| formula | symmetry | theory | predicted E_gap [eV] |
|---|---|---|---|
| mercury thioindate | Fd3̄m, #227 | ML-GW (G0W0 from r2SCAN) | 1.5 |